an ML model of a learned potential gives amorphous Ge6Si7Se52Te35 a mass per unit volume of 4.54 g/cc.

an ML model of a learned potential gives amorphous Si79Mg21 oxynitride with 12% N a mass per unit volume of 2.46 g/cc.

an ML model of a learned potential gives amorphous Si63Y29Ti8 oxide a mass per unit volume of 3.16 g/cc.

an ML model of a learned potential predicts that amorphous As3Ge38S6Se53 has a mass per unit volume of 4.24 g/cc.

an ML model of a learned potential gives amorphous As3Se83Si14 a mass per unit volume of 3.67 g/cc.

an ML model of a learned potential predicts that amorphous Ge0.49Y0.41Ti0.1OxNy (N/(N+O) = 0.36) has a mass per unit volume of 4.65 g/cc.

an ML model of a learned potential predicts that amorphous Sb70Ti30 oxynitride with 17% N has a mass per unit volume of 4.93 g/cc.

an ML model of a learned potential gives amorphous S48Sb7Si8Te37 a mass per unit volume of 3.98 g/cc.